Task: estimate the ML-r²SCAN with HSE06's shift result for a-Al₂₅Ta₁₀.₇O₆₄.₃ (remark: a learned potential made the glass; this method failed a lab check).
Answer: predicted Tauc-plot optical bandgap 5.0 eV

Q: What does ML-r²SCAN+rVV10 give for monoclinic Al₂SnI₈ in C2/m?
A: The E_f is -0.7 eV/atom.

Q: What does ML-r²SCAN with HSE06's shift give for a-B₃₄.₉Sr₂.₈Al₂.₈O₅₉.₄ (remark: a learned potential made the glass; this method failed a lab check)?
A: The predicted Tauc-plot optical bandgap is 7.5 eV.

Q: What does ML-r2SCAN give for crystalline OsRuN2 on amorphous ZrO2 (remark: a learned potential made the glass; this method failed a lab check)?
A: The Φ_m,eff is 4.4 eV.

Q: What does ML-r2SCAN give for Te solute in Ni at 550 K?
A: The grain boundary segregation free energy is -0.9 eV.

Task: estimate the ML-r2SCAN result for orthorhombic PdHfF₆ in Pnn2.
Answer: incompressibility 26 GPa

Q: What does ML-r²SCAN+rVV10 with HSE06 band edges give for Pnma BiF₃(101) grown on R3̄m Bi₂GeTe₄(0001)?
A: The band offset VBM(BiF₃) − VBM(Bi₂GeTe₄) is -3.8 eV.

Task: estimate the ML-HSE06 result for a Sn-site vacancy in monoclinic La₃Mn₃Sn₄Sb₂Ru in C2/c (remark: further charges may be stable).
Answer: (+/0) level relative to the valence band maximum 0.3 eV

Task: estimate the ML-r²SCAN+rVV10 result for hexagonal CoPd₃Se₆(0001) in P6₃22.
Answer: WF 5.1 eV

Task: estimate the ML-r²SCAN+rVV10 result for Im3̄m Cs(110) covered by Pnma BaH₂(001), lattice match 3 (remark: this method failed a lab check).
Answer: work of separation per unit area 0.3 J/m^2

Task: estimate the ML-PBEsol with spin–orbit coupling result for orthorhombic YNbPRh₂ in Cccm.
Answer: resistivity ρ at 300 K 57 μΩ-cm

Q: What does ML-r²SCAN with HSE06 band edges give for AlN(0001̄) covered by LaIr₂ (remark: this method failed a lab check)?
A: The n-type SBH is 2.8 eV.

Q: What does ML-r2SCAN give for tetragonal BaRh(SO₄)₂ in P4mm (remark: without LO-TO splitting)?
A: The highest-frequency Γ mode without LO–TO splitting is 1238 cm⁻¹.

Task: estimate the ML-r2SCAN result for the (20-1) surface of ScMn7O12 in C2/m.
Answer: surface energy σ 1.0 J/m^2

Q: What does ML-r2SCAN give for orthorhombic Ce₂AsO₂(012) in Pnma?
A: The WF is 3.2 eV.

Task: estimate the ML-r2SCAN result for dilute-limit Y incorporation in hexagonal Re in P6₃/mmc.
Answer: heat of solution ΔH_sol from the pure element 2.7 eV